Learned estimates of DFT results for possibly hypothetical materials (not simulated directly).

[ML-r2SCAN] a-Al2O3 covered by MnSb, with 2 interfacial O atoms per nm² (remark: a learned potential made the glass): unrelaxed work of separation = 1.02 J m⁻²
[ML-r2SCAN+rVV10] Y8Hf3O [P6/mmm]: modulus of rigidity (G) = 38.9 GPa
[ML-r2SCAN] Ca2Mo3As3 [P-6m2]: enthalpy of formation = -0.69 eV atom⁻¹
[ML-r2SCAN] RuRhAl2 [Fm-3m]: predicted VBM–CBM gap = 0.00 eV